Neural-network predictions for possibly hypothetical materials (not calculations).

Formula, Symmetry, Method, Average phonon frequency [cm⁻¹]
triclinic K4USbPS10, "P-1, no. 2", ML-r2SCAN meta-GGA, 193